Estimates from a network trained on simulations:

Task: estimate the ML-r2SCAN meta-GGA result for intermetallic ScTi3Pd2 (space group I4mm, tetragonal).
Answer: Fermi-level DOS including spin-orbit effects 0.7 per eV per atom

Q: What does ML-r2SCAN meta-GGA give for intermetallic Ba2Sr3Au2 (space group C2/m, monoclinic)?
A: The DFT+SOC formation energy is -0.5 eV atom⁻¹.

Task: estimate the ML-r2SCAN meta-GGA result for intermetallic CoAu2Cu (space group P-3m1, trigonal).
Answer: imaginary part of the interband dielectric function at 3 eV 9

Task: estimate the ML-r2SCAN+rVV10 result for intermetallic BaZn2Bi2 (space group P4/nmm, tetragonal).
Answer: minimum Drude plasma frequency over polarization directions 1.0 eV

Task: estimate the ML-r2SCAN+U result for the sodium cobalt manganese oxide Na5Co2MnO8 (space group P1, triclinic).
Answer: magnetic moment per atom 0.00 μ_B/atom

Task: estimate the ML-r2SCAN meta-GGA result for the strontium cadmium hafnium oxide SrCdHf2O6 (space group R-3, rhombohedral).
Answer: modulus of elasticity in tension 138 GPa

Task: estimate the ML-HSE06 hybrid DFT result for the zinc beryllium sulfide Zn2BeS3 (space group Cmc21, orthorhombic).
Answer: estimated minimum vertical gap between the valence and conduction bands 4.3 eV

Q: What does ML-HSE06 hybrid DFT give for the calcium vanadium oxide Ca5V3O13 (space group P63/m, hexagonal)?
A: The sub-bandgap reflectance is 0.08.